Learned estimates of DFT results for materials that may not exist

Q: What does ML-HSE give for RbSrHgBr5 (C2/c)?
A: The predicted energy gap is 3.5 eV.

Q: What does ML-HSE give for PtPd3Ni12Se16 (F222)?
A: The predicted energy gap is 0.0 eV.

Q: What does ML-HSE give for HgAgNb2Ti4 (Pmmm)?
A: The predicted energy gap is 0.0 eV.

Task: estimate the ML-HSE result for CrCuAs2S6 (P63mc).
Answer: predicted energy gap 1.0 eV